AlN/In0.375Al0.625N on Al0.1875Ga0.8125N(10−10) was studied in ML-HSE06 + spin-orbit coupling (remark: this method failed a lab check), where its valence band offset E_v(AlN) − E_v(In0.375Al0.625N) equals -0.69 eV.
Cr6S3Sc2Se9 (P-1) (at 300 K) was studied in ML-r²SCAN, where its κ_lat without phonon-isotope scattering equals 4.1 W/m·K.
FrO6SbTe(211) (Imma) was studied in ML-r²SCAN, where its IP equals 5.32 eV.
the TaN (10-10) (P-62m)/Sr3SiO (010) interface was studied in ML-r2SCAN+rVV10 with HSE06 band edges (remark: this method failed a lab check), where its Φ_Bn equals 0.72 eV.
Within ML-r2SCAN+rVV10 with HSE06 band edges, single-layer phosphorene supported on Tl (10-10) (remark: this method failed a lab check) is found to have a Φ_Bn of 0.31 eV.
The (011) surface of BaCd2O3 (Immm) was studied in ML-PBEsol, where its IP equals 3.30 eV.
Within ML-r²SCAN, C3Ti4(151) (Cmmm) is found to have a vacuum work function of 3.79 eV.
Within ML-r²SCAN, a TiNi3/GaAs (110) Schottky junction is found to have an interface energy per unit area of 1.14 J/m2.
Si2V(100) (Fm-3m) was studied in ML-r²SCAN, where its vacuum work function equals 4.29 eV.
amorphous SiO2/HfO2 with an oxide layer of 50% Mg and 50% Zr, at 10.9×10¹⁴ cations/cm² was studied in ML-r²SCAN (remark: a learned potential made the glass; this method failed a lab check; the HfO2 is largely crystalline), where its ΔV_th equals -0.186 V.
Within ML-r2SCAN+rVV10 with HSE06 band edges, the BaMg2P2 (0001)/YScO3 (100) interface, lattice match 2 is found to have a valence band offset E_v(BaMg2P2) − E_v(YScO3) of 2.75 eV.
Within ML-r²SCAN, the (01-11) surface of Y6Ge3S14 (P3) is found to have a surface energy of 0.57 J/m2.
amorphous Ga0.77Si0.05Sb0.18 was studied in an ML model of a learned potential, where its density (d) equals 4.98 g/cm3.
KTaTeCl4O3 (C2) was studied in ML-HSE06, where its predicted band gap E_g equals 4.23 eV.
Within ML-HSE06, Bi4K5S10Tl (R-3m) is found to have a predicted band gap E_g of 1.71 eV.
Within ML-r2SCAN+rVV10 with HSE06 band edges, the ZnAl2O4 (001)/Sb (0001) interface is found to have a Φ_Bn of 2.97 eV.
amorphous In0.69Sn0.23Ga0.08Ox was studied in ML-r2SCAN+rVV10 (remark: a learned potential made the glass), where its E_form equals -1.79 eV per atom.
AgAu2O4 (Cmmm) was studied in ML-HSE06, where its predicted band gap E_g equals 0.82 eV.
Within ML-r²SCAN, the crystalline V3Hf/a-Al2O3 interface (remark: a learned potential made the glass) is found to have an ideal work of separation with unrelaxed surfaces of 3.93 J/m2.
Within ML-RPBE, B2La3N4(103) (Immm) is found to have a RPBE adsorption energy of O of -2.13 eV.
Within ML-r2SCAN+rVV10, C10H8CdFBr3O2 (P-1) is found to have a hole effective mass of 5.9 m_0.
Within ML-r²SCAN, B7Fe2 (Pbam) is found to have a Drude plasma energy ħΩ_p of 1.74 eV.
Within ML-r²SCAN, a ScPt3/H-terminated diamond (110) Schottky junction is found to have an interface energy per unit area of 0.79 J/m2.
Within ML-r²SCAN, amorphous Mg69Si31 oxide (remark: a learned potential made the glass) is found to have an ε_s of 8.4.
Within ML-r2SCAN+rVV10, SrMg2Sb2 (10-11) on Cu (110), lattice match 4 (remark: this method failed a lab check) is found to have an interfacial work of separation of 1.55 J/m2.
Within ML-r²SCAN, a WIr3/AlN (10-10) Schottky junction is found to have an interface energy per unit area of 3.01 J/m2.
Au2Ca10Ni3Pt5 (I-4m2) was studied in ML-r²SCAN, where its Drude plasma energy ħΩ_p equals 2.52 eV.
Within ML-r2SCAN+rVV10 with HSE06 band edges, the Pt (110)/IrAs3 (110) interface (remark: this method failed a lab check) is found to have a Φ_Bn of 0.99 eV.
amorphous Al82Si18 oxynitride with 35% N was studied in ML-r²SCAN (remark: a learned potential made the glass), where its E_form equals -2.36 eV per atom.
Within ML-r²SCAN, Mn4V11(1-12) (P-1) is found to have a vacuum work function of 4.23 eV.
Within ML-r²SCAN, GeMg2Rh2Si (P4mm) is found to have a rigidity modulus of 54 GPa.
RbAu (Pm-3m) was studied in ML-r²SCAN, where its ΔE_f equals -0.29 eV per atom.